A fitted model's guesses (not simulated directly)

Within ML-DFT-HSE06, Ba2CuSiGeO7 [P3221, #154] is found to have a predicted band gap of 3.97 eV. Within ML-DFT-HSE06, H16Sn7RuTe8S16 [P1, #1] is found to have a predicted band gap of 1.52 eV. Within ML-G0W0 with spin-orbit coupling, LiHg2CoS4 [I-42m] is found to have a predicted band gap of 1.04 eV. Within ML-DFT-HSE06, In8C3N4 [R-3m] is found to have a predicted band gap of 0.00 eV. Na4SrSi2Te6 [C2, #5] was studied in ML-DFT-HSE06, where its predicted band gap equals 2.70 eV. Se14H9Cl2NO5 [P-1, #2] was studied in ML-DFT-HSE06, where its predicted band gap equals 2.51 eV. Within ML-DFT-HSE06, Ti4Rh3Br2F19 [C2] is found to have a predicted band gap of 2.11 eV. Ca2Ni7AlP3 [I-4m2, #119] was studied in ML-DFT-HSE06, where its predicted band gap equals 0.00 eV.